Estimated by a model fitted to DFT

- α-quartz SiO2 (P3221), first-neighbour pair formed by the B-on-Si substitution and a vacant Si site: ML-estimated HSE06 binding energy of the pair in charge state -3 -0.6 eV
- monoclinic HfO2 (P21/c), first-neighbour pair formed by the H_i defect and a single Sn atom replacing Hf: estimated HSE06 association energy for Sn_Hf(0) + H_i(+1) → Sn_Hf–H_i(+1) 0.1 eV
- alpha-GaN, Te_N substitution beside Nb substituting for Ga: surrogate HSE06 defect-pair binding energy for Nb_Ga(0) + Te_N(+1) → Nb_Ga–Te_N(+1) 0.61 eV
- silicon, interstitial Mn atom with one Ca atom in place of a host Si atom as its nearest neighbour: ML-HSE06 (remark: shallow levels aren't counted) ε(0/-1) above the valence band maximum 1.11 eV
- α-Al2O3, Ti at a site normally held by Al with one Mn atom in an interstitial position as its nearest neighbour: ML-predicted HSE06 (remark: shallow levels aren't counted) transition level below conduction band (0/-1) 1.83 eV
- diamond, single C interstitial next to a single N interstitial: estimated HSE06 binding energy evaluated at the valence band's top 3.96 eV
- CdTe (F-43m), C on the Te site paired with a Te vacancy [+2], zinc-blende: ML-predicted r2SCAN migration barrier 1.32 eV
- carborundum (#216), vanadium interstitial migration, 3C, q=+2: ML-estimated r2SCAN migration barrier 2.71 eV
- monoclinic ZrO2, 1NN complex of substitutional Re on the Zr site with the Na_i defect: ML-HSE06 defect-pair binding energy for Re_Zr(-2) + Na_i(+1) → Re_Zr–Na_i(-1) 0.84 eV
- β-Ga2O3 (C2/m), 1NN complex of In on the Ga sublattice with one Ni atom in an interstitial position: ML-predicted HSE06 (remark: shallow levels aren't counted) ε(+1/0) measured down from the conduction band edge 0.96 eV
- BeO (P63mc), vanadium migration by the interstitial mechanism, wurtzite, charge 0: ML-estimated DFT-r2SCAN migration barrier 1.39 eV
- wurtzite AlN, boron on the aluminum site beside arsenic in place of one nitrogen atom: ML-predicted HSE06 binding energy in the neutral charge state 1.19 eV
- GaSb, Cd substituting Ga and migrating via a Ga vacancy in charge state 0, zinc-blende: ML-estimated r2SCAN activation energy for migration 1.6 eV
- ceria (CeO2), Ga on Ce's site next to interstitial Na: estimated HSE06 fixed-charge binding energy (q = -2) 1 eV
- anatase TiO2, Sr substituting for Ti beside Li on the Ti site: ML-predicted HSE06 neutral-state association energy 1.37 eV
- HfZrO4 (Pc), nearest-neighbor pair of W at a Hf site and B in place of one Zr atom, an ordered alloy: ML-estimated HSE06 (remark: shallow levels aren't counted) transition level above valence band (+2/+1) 0.75 eV
- bixbyite Y2O3, I occupying one O site paired with Mo at a site normally held by Y at nearest-neighbour distance: ML-HSE06 binding energy (positive if they attract) (I_O(-1) + Mo_Y(-1) → I_O–Mo_Y(-2)) 1.54 eV